Surrogate-model predictions for known or invented materials (not first-principles results):

ML-DFT-r2SCAN predicts that crystalline Tc/Al2O3, interfacial oxygen 4.5 nm⁻² (remark: a learned potential made the glass; this method failed a lab check) has an effective workfunction Φ_eff of 4.91 eV. ML-DFT-r2SCAN predicts that largely disordered Sc3Ir/SiO2 (remark: a learned potential made the glass; this method failed a lab check) has an effective workfunction Φ_eff of 3.27 eV.